## tetragonal intermetallic Pt$_4$In [I4/mmm]
ML-r2SCAN results
smallest principal value of unscreened ħω_p: 4.05 eV

## orthorhombic intermetallic YPt$_5$Mg$_6$ [C222$_1$]
ML-r2SCAN results
smallest principal value of unscreened ħω_p: 3.85 eV

## tetragonal intermetallic Ti$_5$Fe$_4$Al [P4/mmm]
ML-r2SCAN results
smallest principal value of unscreened ħω_p: 2.49 eV

## CaNi3In2 [Cmcm]
ML-r2SCAN results
smallest principal value of unscreened ħω_p: 2.87 eV

## orthorhombic intermetallic Ca$_3$Pt$_3$In$_2$Ni [Amm2]
ML-r2SCAN results
smallest principal value of unscreened ħω_p: 3.51 eV

## orthorhombic lanthanum hafnium nitride LaHf$_4$N$_6$ [Cmcm]
ML-r2SCAN results
smallest principal value of unscreened ħω_p: 1.27 eV

## orthorhombic thorium zirconium titanium nitride Th$_3$ZrTiN$_5$ [Cmc2$_1$]
ML-r2SCAN results
smallest principal value of unscreened ħω_p: 2.65 eV

## Co2NiCdC [P4/mmm]
ML-r2SCAN results
smallest principal value of unscreened ħω_p: 1.64 eV